# Machine-learning estimates for known or invented materials (not simulated directly)

With ML-r2SCAN meta-GGA, we obtain for ScMgIrGa [P4mm] a mean interband ε2 from 800 to 2500 nm of 30.6.